Machine-learning estimates, not calculations

Compound  Case  Theory  Remark  Transition level for 0/-1 relative to the VBM [eV]
zinc-blende CdTe  nearest-neighbour configuration of Cu on the Cd sublattice and interstitial Cr  ML-predicted HSE06  shallow levels aren't counted  1.36